# Predictions of a model fitted to DFT for known or invented materials (not simulated directly)

hexagonal RuSe<sub>2</sub>N<sub>2</sub> in P6<sub>3</sub>/mmc, hexagonal
functional: ML-r2SCAN meta-GGA
phonon free energy at 600 K: -108 meV per atom

triclinic La<sub>14</sub>Sb<sub>6</sub>TeS<sub>2</sub> in P-1, triclinic
functional: ML-r2SCAN meta-GGA
phonon free energy at 600 K: -228 meV per atom

rhombohedral Sn<sub>2</sub>Sc<sub>3</sub>CrO<sub>8</sub> in R-3m, rhombohedral
functional: ML-r2SCAN+U
phonon free energy at 600 K: -51 meV per atom

tetragonal Th<sub>2</sub>Mg<sub>3</sub>Zr<sub>6</sub>Al in I4/mcm, tetragonal
functional: ML-r2SCAN meta-GGA
phonon free energy at 600 K: -174 meV per atom

K2RbNdVCl11 in C2
functional: ML-r2SCAN+rVV10
phonon free energy at 600 K: -191 meV per atom

rhombohedral Na<sub>4</sub>ZnP<sub>2</sub> in R-3m, rhombohedral
functional: ML-r2SCAN+rVV10
phonon free energy at 600 K: -158 meV per atom

tetragonal ScAlSn<sub>2</sub> in I-42m, tetragonal
functional: ML-r2SCAN meta-GGA
phonon free energy at 600 K: -177 meV per atom

tetragonal CsMg<sub>4</sub>As<sub>3</sub> in P4/mmm, tetragonal
functional: ML-r2SCAN meta-GGA
phonon free energy at 600 K: -162 meV per atom